ML-r2SCAN gives intermetallic Co5Ga3 (Cmmm, no. 65) a ρ × λ (worst axis) of 17.6 ×10⁻¹⁶ Ω m².